Approximate values from a learned model for materials that may not exist (not first-principles results):

Crystal; Space group; Case; Theory; Defect formation energy [eV]
ScNiGe10Mo6; Cmcm; neutral Mo vacancy, Mo-rich; ML-DFT (r2SCAN); 1.51
LiAlSiS4; C2221; neutral Li vacancy, Li-rich; ML-r²SCAN+rVV10; 4.08
Sr2ZnSiS5; Cc; neutral S vacancy, S-rich; ML-DFT (r2SCAN); 2.61
Sb3Ni2Se; P-1; neutral Se vacancy, Se-rich; ML-r²SCAN+rVV10; 2.04
La2BiTe3; P4/nmm; neutral Te vacancy, Te-rich; ML-r²SCAN+rVV10; 2.26
Ca3Sb; C2/m; neutral Sb vacancy, Sb-rich; ML-r²SCAN+rVV10; 3.84
Nd3SiN3; Pm; neutral Si vacancy, Si-rich; ML-DFT (r2SCAN); 1.92
Cu2AgZn8; C2/m; neutral Ag vacancy, Ag-rich; ML-DFT (r2SCAN); 0.42
ZrGa9Ag8As3S15; C2; neutral Ag vacancy, Ag-rich; ML-r²SCAN+rVV10; 0.71
Nd2Fe3Al9; Cmcm; neutral Fe vacancy, Fe-rich; ML-DFT (r2SCAN); 1.42
CaB2C6; Cmmm; neutral C vacancy, C-rich; ML-DFT (r2SCAN); 3.84
Ca2Ag5Al5; Pmmm; neutral Al vacancy, Al-rich; ML-DFT (r2SCAN); 1.22